Estimates, from a fitted model

ML-estimated lattice thermal conductivity [W/(m K)]
HfCdSiO5, 3.00
As0.96P0.04, 3.82